monolayer WSi2N4 on CuZn(110) by ML-r²SCAN+rVV10 → unrelaxed work of separation W_sep 0.36 J m-2
1L-SnSe contacted by HfSiS by ML-r²SCAN+rVV10 → unrelaxed work of separation W_sep 0.38 J m-2
1L-Bi2Te3 contacted by Pt(111) by ML-r²SCAN+rVV10 → unrelaxed work of separation W_sep 1.65 J m-2
monolayer SnSe2 on Cu(110) by ML-r²SCAN+rVV10 → unrelaxed work of separation W_sep 3.69 J m-2
1L-BiOI contacted by VTe2 by ML-r²SCAN+rVV10 → unrelaxed work of separation W_sep 0.23 J m-2
1L-ZrS3 contacted by TiC(100) by ML-r²SCAN+rVV10 → unrelaxed work of separation W_sep 0.43 J m-2
1L-antimonene contacted by Pb(100) by ML-r²SCAN+rVV10 → unrelaxed work of separation W_sep 0.38 J m-2
1L-WSSe (S side down) contacted by Sn(100) by ML-r²SCAN+rVV10 → unrelaxed work of separation W_sep 0.39 J m-2
1L-PdS2 contacted by Re(0001) by ML-r²SCAN+rVV10 → unrelaxed work of separation W_sep 3.47 J m-2
1L-Bi2Te3 contacted by TiN(110) by ML-r²SCAN+rVV10 → unrelaxed work of separation W_sep 1.44 J m-2
1L-MoS2 contacted by WSi2(110) by ML-r²SCAN+rVV10 → unrelaxed work of separation W_sep 0.95 J m-2
monolayer ZrS3 on TiSe2 by ML-r²SCAN+rVV10 → unrelaxed work of separation W_sep 0.28 J m-2